Estimated by a model fitted to DFT

A complex of Lu replacing Hf and Sn replacing Hf in monoclinic HfO2 (space group No. 14) was studied in ML-predicted HSE06, where its Eb for EF at the CBM (isolated defects minus complex) equals -0.32 eV.